Estimates for ideal, clean interfaces

| compound | method | interfacial work of separation [J/m²] |
|---|---|---|
| Fm-3m ScSb(100) on C2/m NbSb2(001) | estimated r2SCAN+rVV10 | 1.59 |
| LuS(100) deposited on Cu₁₅Si₄(110) | estimated r2SCAN+rVV10 | 1.98 |